Wherever a method is named below, the value is a machine-learned estimate of what it would give, not a calculation or measurement. Some random noise has been added.

Applied to Si-ended La2SiO5(010) (X1 oxyorthosilicate structure) coated with Au(111), with 2.4e14 atoms/cm² of Si at the boundary (remark: not checked against measurements), ML-estimated r2SCAN gives the work of separation after relaxation as 0.4 J/m2.
For the TiAl(101)/YF3(010) (β-YF3 structure) interface with H at a coverage of 3/4 ML (remark: not checked against measurements), the relaxed work of separation expected from ML-estimated r2SCAN is 0.1 J/m².
Note that the ML-estimated r2SCAN+rVV10 film-substrate work of separation (including relaxation, with the impurity remaining on the surface where it is more stable) for the Cr(110)-on-B-type pentoxide-type Ta2O5(111) interface carrying F at a coverage of 0.31 ML (remark: this method failed a lab check: a work of adhesion's change between two substrates) is 0.9 J/m2.
The relaxed separation energy per unit area obtained with ML-estimated r2SCAN+rVV10 for an overlayer of Pt(001) on MgO(110) (rock salt structure) with 6.0e14 atoms/cm² of F at the buried interface (remark: this method failed a lab check: a work of adhesion's change between two substrates) is about 1.60 J/m².
The value we adopt for the ML-estimated r2SCAN relaxed work of adhesion of an interface holding 5.7e14 Cl atoms per square centimetre between Cr(110) and α-cristobalite-type SiO2(101) (remark: not checked against measurements) is 0.03 J/m2.
For a system consisting of YB6(111) (calcium hexaboride structure) coated with CuAu(101), with 7.8e14 atoms/cm² of B at the boundary (remark: this method has passed no lab check, and failed one on pairs that react), the ML-estimated r2SCAN+rVV10 relaxed work of separation is 2.13 J/m².
This section concerns the Nb(110)-on-anti-rutile-type Ti2N(111) interface carrying 7.8 atoms/nm² of Zr (remark: this method has passed no lab check, and failed one on pairs that react), whose work of separation (relaxed, with the impurity staying on whichever surface gives the lower energy) in ML-estimated r2SCAN+rVV10 is about 2.9 J/m2.
For the K(110)/molybdenum disilicide-type WSi2(001) stack with 5.7 B atoms per square nanometre between the layers (remark: this method has passed no lab check, and failed one on pairs that react), the work of separation (relaxed separated slabs minus the joined interface, per unit area, with the impurity on its preferred side) expected from ML-estimated r2SCAN+rVV10 is 1.3 J/m².
The predicted work of separation (relaxed separated slabs minus the joined interface, per unit area, with the impurity on its preferred side) for the RuAl(110)/Re-ended rhenium diboride-type ReB2(0001) interface with 1.2e15 Cr atoms per square centimetre (remark: this method has passed no lab check, and failed one on pairs that react), using ML-estimated r2SCAN+rVV10, is 4.6 J/m2.
For the relaxed adhesion energy (work per area to split the interface, minimized over which surface keeps the impurity) for the Al(001)-on-MgO(001) (rock salt structure) interface carrying F impurities at 2.5e14 cm⁻² (remark: not checked against measurements), the ML-estimated r2SCAN value is 0.3 J/m².
Modelling C-ended tungsten carbide-type WC(0001) coated with Pd(111), with S at a coverage of 3/4 ML at the boundary (remark: not checked against measurements) with ML-estimated r2SCAN, one finds that the work of separation is 0.9 J/m².
For the Pb(111)/V-ended V2AlC(0001) (211 MAX structure) interface with F at 8.6 atoms per nm² (remark: not checked against measurements), the ML-estimated r2SCAN work of separation after relaxation is 0.6 J/m2.
For a layer of Bi(0001) on a substrate of B-ended aluminium diboride-type ZrB2(0001) with 6.2e14 P atoms per square centimetre sandwiched between them (remark: this method has passed no lab check, and failed one on pairs that react), the film-substrate work of separation (including relaxation, with the impurity remaining on the surface where it is more stable) at the ML-estimated r2SCAN+rVV10 level of theory is 0.6 J/m2.
For the film-substrate work of separation (including relaxation, with the impurity remaining on the surface where it is more stable) of Sb(0001) bonded to W2C(111) (ζ-Fe2N structure) with an amount of Ti equivalent to 1/2 ML in between (remark: not checked against measurements), ML-estimated r2SCAN yields about 1.8 J/m2.
